{"formula": "amorphous Ta43Ti29Nb20Zr8 oxide", "xc": "ML-r²SCAN+rVV10", "remark": "a learned potential made the glass", "elastic modulus [GPa]": 95}
{"formula": "B77C23 glass (2.529 g/cc)", "xc": "ML-r²SCAN+rVV10", "remark": "a learned potential made the glass", "elastic modulus [GPa]": 405}
{"formula": "Te0.77Ti0.23O2 glass", "xc": "ML-r²SCAN+rVV10", "remark": "a learned potential made the glass", "elastic modulus [GPa]": 52}
{"formula": "amorphous Te42Si28Se30", "xc": "ML-r²SCAN+rVV10", "remark": "a learned potential made the glass", "elastic modulus [GPa]": 14}
{"formula": "B8Se92 glass", "xc": "ML-r²SCAN+rVV10", "remark": "a learned potential made the glass", "elastic modulus [GPa]": 12}
{"formula": "B0.9N0.1 glass (2.198 g/cc)", "xc": "ML-r²SCAN+rVV10", "remark": "a learned potential made the glass", "elastic modulus [GPa]": 277}
{"formula": "NbMgOxNy glass (Nb:Mg = 73:27, O:N = 91:9)", "xc": "ML-r²SCAN+rVV10", "remark": "a learned potential made the glass", "elastic modulus [GPa]": 93}
{"formula": "Ga28Sb16Te56 glass", "xc": "ML-r²SCAN+rVV10", "remark": "a learned potential made the glass", "elastic modulus [GPa]": 26}
{"formula": "Ta0.89Si0.07Zr0.04O2.445 glass", "xc": "ML-r²SCAN+rVV10", "remark": "a learned potential made the glass", "elastic modulus [GPa]": 90}
{"formula": "amorphous Co87Na8Fe5", "xc": "ML-DFT-r2SCAN", "remark": "a learned potential made the glass; the modulus is about 15% above a fully relaxed glass's", "elastic modulus [GPa]": 119}
{"formula": "Al0.51Si0.24B0.18Sr0.07O1.585 glass", "xc": "ML-r²SCAN+rVV10", "remark": "a learned potential made the glass", "elastic modulus [GPa]": 84}
{"formula": "B7Ca18P4Zr71 glass", "xc": "ML-DFT-r2SCAN", "remark": "a learned potential made the glass; the modulus is about 15% above a fully relaxed glass's", "elastic modulus [GPa]": 53}